Surrogate-model predictions for materials that may not exist (not simulated directly):

BeRh2Te4 [No. 157] was studied in ML-hybrid DFT (HSE06), where its formation energy per atom equals -0.47 eV per atom. non-crystalline Sc18Si16.5B3.8O53.7N8 was studied in ML-r²SCAN with HSE06's shift (remark: a learned potential made the glass; this method failed a lab check), where its predicted Tauc band gap equals 5.02 eV. Within ML-r²SCAN+rVV10, the V3Sb (100)/TiZrO4 (001) (P21) [ferroelectric hafnia (100)] interface (remark: this method failed a lab check) is found to have a work of separation W_sep of 2.66 J m-2. Within ML-r²SCAN+rVV10, Zn3Co4Cu3Ge2Te16 [No. 160] is found to have a formation energy per atom of -0.16 eV per atom. O in Ti at 600 K was studied in ML-DFT (r2SCAN), where its grain-boundary segregation free energy ΔG_seg equals -0.09 eV. non-crystalline Te-Se-Sn (19 at.% Se and 1 at.% Sn, balance Te) was studied in ML-r²SCAN with HSE06's shift (remark: a learned potential made the glass; this method failed a lab check), where its predicted Tauc band gap equals 0.52 eV. Within ML-r²SCAN with HSE06's shift, non-crystalline aluminum hafnium titanium oxide (Al0.46Hf0.35Ti0.19O1.77) (remark: a learned potential made the glass; this method failed a lab check) is found to have a predicted Tauc band gap of 4.33 eV. non-crystalline La-Si-Al-O (cation ratio La:Si:Al = 79:11:10) was studied in ML-hybrid DFT (HSE06) (remark: a learned potential made the glass), where its predicted bandgap with tail states equals 5.01 eV.